formula  space group  method  result
C$_{12}$H$_{22}$N$_{2}$O$_{2}$S$_{2}$  Pm, #6  ML-r2SCAN+rVV10  distance to the next valence band 0.032 eV
Nb3MoCu  I4mm  ML-r2SCAN+rVV10  states at Fermi level 0.80 per eV per atom
Tl$_{2}$MnF$_{5}$·H$_{2}$O  Cmcm, #63  ML-r2SCAN+U+rVV10  electron mass (along c) 4.3 m_e
CoIrB$_{2}$  Pnma, #62  ML-r²SCAN  width of hyperbolic range 0.000 eV